Machine-learning estimates, not calculations

monoclinic HfO2, Sr substituting for Hf beside a Fe atom occupying a Hf site by estimated HSE06 (remark: shallow levels aren't counted) → energy of the +1/0 transition above the valence band top 0.51 eV